Estimated by a model fitted to DFT

Calculations on the complex formed by a beryllium substitutional on germanium and a magnesium substitutional on germanium (Be_Ge–Mg_Ge) in tetragonal germanium dioxide with surrogate HSE06 yield a binding energy of the complex for EF at the CBM (positive = bound) of -1.5 eV.
With estimated HSE06, we obtain for K on Zn's site next to interstitial Na in cubic ZnTe a binding energy of the complex for EF at midgap (positive = bound) of 0.54 eV.
Calculations on S migration by the interstitial mechanism in GaN (P63mc) (wurtzite, charge +2) with estimated r2SCAN yield a migration barrier of 1.36 eV.
With surrogate HSE06, we obtain for the complex formed by an indium substitutional on aluminum and a nitrogen substitutional on oxygen (In_Al–N_O) in sapphire (alumina) a binding energy of the complex for In_Al (q = 0) + N_O (q = +3) -> (In_Al-N_O) (q = +3) (positive = bound) of 0.27 eV.